Calculated results with some random noise added

Crystal & Symmetry & System & Theory & Remark & Result \\
\hline
zinc-blende ZnSe & F-43m & missing Zn atom beside Al replacing a Zn atom & approximate HSE06 & - & distance of the 0/-1 level below the conduction band 2.33 eV \\
zircon (ZrSiO4) & - & Si vacancy with a vacant O site as its nearest neighbour & approximate HSE06 & v_O–v_Si(+2) can rearrange into a lower defect; the host may rearrange around v_O–v_Si(+2); the host may rearrange around v_O–v_Si(+1); v_O–v_Si can rearrange into a lower defect & distance of the +2/+1 level below the conduction band 5.46 eV \\